Machine-learning estimates, not calculations

formula  case  method  complex binding energy (neutral defects, > 0 is attractive) [eV]
4H-silicon carbide  As_C-Zn_C  ML-predicted HSE06  2.49